monolayer PdSe2 on TaS2
functional: ML-r2SCAN+rVV10
energy per unit area to separate the interface into unrelaxed slabs: 0.3 J m-2

ZrTe₂–single-layer MoS₂ interface
functional: ML-r2SCAN+rVV10
energy per unit area to separate the interface into unrelaxed slabs: 0.3 J m-2

Hf(0001)–single-layer MoSSe (Se side down) interface
functional: ML-r2SCAN+rVV10
energy per unit area to separate the interface into unrelaxed slabs: 2.1 J m-2

Mo(100)–single-layer MoSi₂N₄ interface
functional: ML-r2SCAN+rVV10
energy per unit area to separate the interface into unrelaxed slabs: 1.1 J m-2

Bi(0001)–single-layer α-In₂Se₃ (octahedral In down) interface
functional: ML-r2SCAN+rVV10
energy per unit area to separate the interface into unrelaxed slabs: 0.3 J m-2

NiSi₂(110)–single-layer WSSe (S side down) interface
functional: ML-r2SCAN+rVV10
energy per unit area to separate the interface into unrelaxed slabs: 0.4 J m-2

PtTe₂–single-layer SnS interface
functional: ML-r2SCAN+rVV10
energy per unit area to separate the interface into unrelaxed slabs: 0.4 J m-2

RhTe₂–single-layer α-In₂Se₃ (tetrahedral In down) interface
functional: ML-r2SCAN+rVV10
energy per unit area to separate the interface into unrelaxed slabs: 0.3 J m-2

Ru(101̄1)–single-layer HfSe₂ interface
functional: ML-r2SCAN+rVV10
energy per unit area to separate the interface into unrelaxed slabs: 1.5 J m-2

monolayer WSe2 on Sc(10-10)
functional: ML-r2SCAN+rVV10
energy per unit area to separate the interface into unrelaxed slabs: 2.0 J m-2

VN(100)–single-layer SnS₂ interface
functional: ML-r2SCAN+rVV10
energy per unit area to separate the interface into unrelaxed slabs: 0.9 J m-2

monolayer BiOCl on Tl(10-10)
functional: ML-r2SCAN+rVV10
energy per unit area to separate the interface into unrelaxed slabs: 0.3 J m-2

monolayer WSe2 on Ag(110)
functional: ML-r2SCAN+rVV10
energy per unit area to separate the interface into unrelaxed slabs: 0.7 J m-2

Td-WTe₂–single-layer BiOI interface
functional: ML-r2SCAN+rVV10
energy per unit area to separate the interface into unrelaxed slabs: 0.2 J m-2

monolayer phosphorene on Pd(111)
functional: ML-r2SCAN+rVV10
energy per unit area to separate the interface into unrelaxed slabs: 2.8 J m-2

Fe(110)–single-layer PbI₂ interface
functional: ML-r2SCAN+rVV10
energy per unit area to separate the interface into unrelaxed slabs: 1.3 J m-2